Q: What does ML-r2SCAN+U give for GaAs₃O₉ (space group P-1)?
A: The electron effective mass m* is 0.45 m0.